Machine-learning estimates for known or invented materials.

With ML-r²SCAN+rVV10, we obtain for amorphous lanthanum hafnium oxide (Hf/(La+Hf) = 0.49) (remark: a learned potential made the glass) a formation energy per atom (E_form) of -3.77 eV per atom.